Estimated by a model fitted to DFT

{"formula": "bixbyite In2O3", "sg": "Ia-3", "case": "Zn on In's site next to a vacancy of In", "xc": "surrogate HSE06", "remark": "shallow levels aren't counted", "Ec − ε(0/1−) [eV]": 1}
{"formula": "HZO (HfZrO4)", "sg": "Pc", "case": "As–In complex (As_O–In_Hf), alloy in an ordered configuration", "xc": "surrogate HSE06", "remark": "shallow levels aren't counted", "Ec − ε(4+/2+) [eV]": 3.59}
{"formula": "boron nitride (BN)", "sg": "F-43m", "case": "Al–Cl complex (Al_B–Cl_N)", "xc": "ML-predicted HSE06", "remark": "shallow levels aren't counted", "donor ionization energy (1+/0) [eV]": 1.05}
{"formula": "zinc-blende ZnSe", "sg": "F-43m", "case": "Be on Zn's site next to a vacancy of Se", "xc": "estimated HSE06", "remark": "shallow levels aren't counted", "Ec − ε(2+/0) [eV]": 0.96}
{"formula": "diamond cubic Si", "sg": "Fd-3m", "case": "F on Si's site next to a vacancy of Si", "xc": "estimated HSE06", "remark": "shallow levels aren't counted", "Ec − ε(2+/1+) [eV]": 0.98}
{"formula": "β-Ga2O3", "sg": "C2/m", "case": "Sc on Ga's site next to interstitial O", "xc": "ML-estimated HSE06", "remark": "shallow levels aren't counted", "Ec − ε(0/2−) [eV]": 1.14}
{"formula": "tetragonal germanium dioxide", "case": "As–P complex (As_Ge–P_O)", "xc": "estimated HSE06", "remark": "shallow levels aren't counted", "Ec − ε(6+/4+) [eV]": 3.15}
{"formula": "2H-molybdenum disulfide", "case": "As–C complex (As_S–C_i)", "xc": "ML-predicted HSE06", "remark": "shallow levels aren't counted", "donor ionization energy (1+/0) [eV]": 0.31}
{"formula": "hafnium silicate (HfSiO4)", "sg": "I4_1/amd", "case": "In–Mg complex (In_Si–Mg_Si)", "xc": "surrogate HSE06", "remark": "shallow levels aren't counted", "Ec − ε(2−/3−) [eV]": 5.09}
{"formula": "monoclinic HfO2", "sg": "P21/c", "case": "Re on Hf's site next to S on O's site", "xc": "ML-HSE06", "remark": "shallow levels aren't counted", "Ec − ε(2−/3−) [eV]": 0.12}
{"formula": "θ-alumina", "case": "Mg–Na complex (Mg_Al–Na_Al)", "xc": "ML-predicted HSE06", "remark": "shallow levels aren't counted", "donor ionization energy (1+/0) [eV]": 6.13}
{"formula": "calcium fluoride (CaF2)", "sg": "Fm-3m", "case": "C–Mo complex (C_F–Mo_Ca)", "xc": "ML-predicted HSE06", "remark": "shallow levels aren't counted", "Ec − ε(0/1−) [eV]": 2.94}